double-layer AgTe2Br by ML-r2SCAN+rVV10 (remark: this method failed a lab check) -> separation energy per unit area 0.343 J/m²